Neural-network predictions for real and hypothetical materials.

Task: estimate the ML-r2SCAN result for the (110) surface of In4Al4SbAs7 (P2221).
Answer: adsorption energy of H by r2SCAN 0.4 eV

Q: What does ML-r2SCAN give for TaFe6Ge6 (P6/mmm)?
A: The plasma frequency is 1.7 eV.

Q: What does ML-r2SCAN give for trigonal CsV2AsO8 (P-3) (remark: without LO-TO splitting)?
A: The highest zone-center phonon frequency is 1019 cm⁻¹.

Q: What does ML-r2SCAN give for orthorhombic Sc2MoO6 (Pbcn)?
A: The formation energy is -3.1 eV per atom.

Task: estimate the ML-r²SCAN+rVV10 result for orthorhombic HgZn2AsI3 (Pmm2).
Answer: hole mass 0.4 m_e

Q: What does ML-r2SCAN give for amorphous W0.7Ba0.3OxNy (N/(N+O) = 0.64) (remark: a learned potential made the glass)?
A: The static dielectric constant is 16.

Task: estimate the ML-r²SCAN+U result for monoclinic Ca2U3O12 (C2/c).
Answer: shear modulus 35 GPa

Q: What does ML-r²SCAN+rVV10 with HSE06 band edges give for 1L-SnSe2 on a Ti3C2Cl2 electrode (remark: this method failed a lab check)?
A: The electron barrier is 0.2 eV.

Q: What does ML-r2SCAN give for Zn3CdTe4 (I-42m) (remark: without LO-TO splitting)?
A: The highest zone-center phonon frequency is 184 cm⁻¹.

Task: estimate the ML-r²SCAN+D3 result for amorphous As56Ge17Se5Te22 (remark: a learned potential made the glass).
Answer: formation energy 0.1 eV/atom

Q: What does ML-r2SCAN give for cubic K4Al8ZnCu3Si4(310) surface (F-43m)?
A: The work function is 3.1 eV.

Task: estimate the ML-r²SCAN+rVV10 result for amorphous Ge33Sn33Ga24Zn10 oxide (remark: a learned potential made the glass).
Answer: formation energy -1.8 eV/atom

Task: estimate the ML-HSE06 result for interstitial N in tetragonal Ge2ScPN4 (I-4) (remark: further charges may be stable).
Answer: transition level above valence band (0/-1) 1.4 eV

Q: What does ML-r2SCAN give for trigonal Ti8Hg6N5 (P-3m1)?
A: The plasma frequency is 3.6 eV.

Q: What does ML-HSE06 + SOC give for the interface of CdxMg1−xS (x = 0.9375) with MgS1−xTex (x = 0.25) (substrate: GaAs(001)) (remark: this method failed a lab check)?
A: The hole barrier from the first layer into the second is -0.5 eV.

Q: What does ML-r2SCAN give for cubic YGa2Zn(100) surface (Fm-3m)?
A: The surface energy is 1.0 J/m².

Task: estimate the ML-r2SCAN result for hexagonal Y2RuAl3(0001) surface (P63/mmc).
Answer: work function 3.0 eV

Q: What does ML-r2SCAN give for triclinic La6Hf3Si9N22 (P-1)?
A: The mean electron effective mass is 2.1 electron masses.

Q: What does ML-r²SCAN+rVV10 give for trigonal Mg2GeTe4 (P-3m1)?
A: The formation energy is -0.6 eV per atom.

Q: What does ML-r²SCAN, quasi-harmonic to first order give for Co2Ge (Pnma)?
A: The mean linear thermal expansion at 300 K by r2SCAN is 14 10⁻⁶/K.

Task: estimate the ML-r²SCAN with HSE06 band edges result for a H-on-K antisite defect in monoclinic K3HSe2O8 (C2/m) (remark: further charges may be stable).
Answer: transition level above valence band (0/-1) 4.3 eV

Task: estimate the ML-r2SCAN result for amorphous Ti0.8La0.2O1.9 (remark: a learned potential made the glass).
Answer: static dielectric constant 30

Q: What does ML-HSE06 give for cubic SrZrO3(210) surface (Pm-3m) (from the bulk band edges)?
A: The ionization potential is 5.5 eV.

Q: What does ML-r²SCAN with HSE06's shift give for amorphous Ge22Hf34Se31Sn13 (remark: a learned potential made the glass; this method failed a lab check)?
A: The estimated Tauc gap is 1.7 eV.

Q: What does ML-r²SCAN+rVV10 give for tetragonal Na2MgSe2 (P-4)?
A: The mean electron effective mass is 0.25 electron masses.

Task: estimate the ML-r²SCAN with HSE06 band edges result for the Nb3Pb/ZnO(0001) metal-semiconductor junction (remark: this method failed a lab check).
Answer: electron barrier -0.6 eV

Q: What does ML-r2SCAN give for orthorhombic HfFeNa (Cmc21)?
A: The shear modulus is 18 GPa.

Q: What does ML-r2SCAN give for triclinic La2TaNb3Ga2O15(001) surface (P-1) (from the bulk band edges)?
A: The ionization potential is 3.8 eV.

Task: estimate the ML-r²SCAN+U, with HSE06's ε∞ result for Mg2VO3 (P-3m1).
Answer: static dielectric constant 9

Task: estimate the ML-r²SCAN with HSE06 band edges result for an As-on-Sn antisite defect in monoclinic BeSnAsP (Cc) (remark: further charges may be stable).
Answer: transition level above valence band (0/-1) 1.2 eV

Q: What does ML-r2SCAN give for amorphous Zn34Sn30Si21Ga15 oxide (remark: a learned potential made the glass)?
A: The static dielectric constant is 11.

Task: estimate the ML-PBEsol result for tetragonal LaPtSi (P4/nmm).
Answer: shear modulus 34 GPa